Machine-learning estimates for possibly hypothetical materials:

Task: estimate the ML-r2SCAN result for orthorhombic Hf4N5Ta(1 0 5) [Immm].
Answer: surface energy 1.6 J/m^2